At the ML-r2SCAN with hybrid band edges level, the a-Zn<sub>0.8</sub>Zr<sub>0.2</sub>O<sub>1.2</sub>–GaN interface (remark: a learned potential made the glass; this method failed a lab check) shows a ΔE<sub>c</sub> (insulator relative to the semiconductor) of -0.05 eV.
At the ML-r2SCAN with hybrid band edges level, the a-Ta<sub>0.5</sub>Sr<sub>0.5</sub>O<sub>1.27</sub>N<sub>0.32</sub>–single-layer WS<sub>2</sub> interface (remark: a learned potential made the glass; this method failed a lab check) shows a ΔE<sub>c</sub> (insulator relative to the semiconductor) of 2.63 eV.
At the ML-r2SCAN with hybrid band edges level, amorphous La0.6Ba0.4O1.3 on GaN (remark: a learned potential made the glass; this method failed a lab check) shows a ΔE<sub>c</sub> (insulator relative to the semiconductor) of 1.31 eV.
At the ML-r2SCAN with hybrid band edges level, the a-Si<sub>0.8</sub>Ca<sub>0.2</sub>O<sub>1.8</sub>–GaN interface (remark: a learned potential made the glass; this method failed a lab check) shows a ΔE<sub>c</sub> (insulator relative to the semiconductor) of 3.57 eV.
According to ML-r2SCAN with hybrid band edges, the a-Al<sub>0.5</sub>Ta<sub>0.5</sub>O<sub>1.45</sub>N<sub>0.36</sub>–InP interface (remark: a learned potential made the glass; this method failed a lab check) has a ΔE<sub>c</sub> (insulator relative to the semiconductor) of 1.89 eV.
According to ML-r2SCAN with hybrid band edges, the a-Zr<sub>0.6</sub>Pr<sub>0.4</sub>O<sub>1.8</sub>–4H-SiC interface (remark: a learned potential made the glass; this method failed a lab check; 4f levels left out) has a ΔE<sub>c</sub> (insulator relative to the semiconductor) of 0.28 eV.
At the ML-r2SCAN with hybrid band edges level, the a-ScO<sub>0.91</sub>N<sub>0.39</sub>–GaN interface (remark: a learned potential made the glass; this method failed a lab check) shows a ΔE<sub>c</sub> (insulator relative to the semiconductor) of 1.03 eV.
At the ML-r2SCAN with hybrid band edges, after melting in r2SCAN level, amorphous Si0.6Hf0.4O2 on monolayer WSe2 (remark: this method failed a lab check) shows a ΔE<sub>c</sub> (insulator relative to the semiconductor) of 1.85 eV.
According to ML-r2SCAN with hybrid band edges, the a-Ta<sub>0.9</sub>Tm<sub>0.1</sub>O<sub>2.4</sub>–4H-SiC interface (remark: a learned potential made the glass; this method failed a lab check; 4f levels left out) has a ΔE<sub>c</sub> (insulator relative to the semiconductor) of 0.34 eV.
According to ML-r2SCAN with hybrid band edges, the a-Si<sub>0.6</sub>Hf<sub>0.4</sub>O<sub>2</sub>–single-layer MoS<sub>2</sub> interface (remark: a learned potential made the glass; this method failed a lab check) has a ΔE<sub>c</sub> (insulator relative to the semiconductor) of 2.66 eV.
At the ML-r2SCAN with hybrid band edges level, the a-Be<sub>0.9</sub>Hf<sub>0.1</sub>O<sub>1.1</sub>–Si interface (remark: a learned potential made the glass; this method failed a lab check) shows a ΔE<sub>c</sub> (insulator relative to the semiconductor) of 2.49 eV.
According to ML-r2SCAN with hybrid band edges, amorphous AlYO3 on AlGaAs2 (remark: a learned potential made the glass; this method failed a lab check) has a ΔE<sub>c</sub> (insulator relative to the semiconductor) of 1.40 eV.
According to ML-r2SCAN with hybrid band edges, amorphous Ga2Ge2O7 on 4H-SiC (remark: a learned potential made the glass; this method failed a lab check) has a ΔE<sub>c</sub> (insulator relative to the semiconductor) of -0.53 eV.
According to ML-r2SCAN with hybrid band edges, amorphous InScO3 on Si3Ge (remark: a learned potential made the glass; this method failed a lab check) has a ΔE<sub>c</sub> (insulator relative to the semiconductor) of 0.06 eV.
According to ML-r2SCAN with hybrid band edges, the a-Al<sub>0.7</sub>Ga<sub>0.3</sub>O<sub>1.5</sub>–single-layer WS<sub>2</sub> interface (remark: a learned potential made the glass; this method failed a lab check) has a ΔE<sub>c</sub> (insulator relative to the semiconductor) of 0.96 eV.
According to ML-r2SCAN with hybrid band edges, the a-Al<sub>0.6</sub>Si<sub>0.4</sub>O<sub>1.24</sub>N<sub>0.31</sub>–single-layer WS<sub>2</sub> interface (remark: a learned potential made the glass; this method failed a lab check) has a ΔE<sub>c</sub> (insulator relative to the semiconductor) of 1.90 eV.